Within ML-r2SCAN, Cu/Pt site exchange in monoclinic Cu2 Mg3 O10 Pt1 Y2 (C2/m) (charge: 0) is found to have an energy to exchange two nearby atoms of 1.11 eV.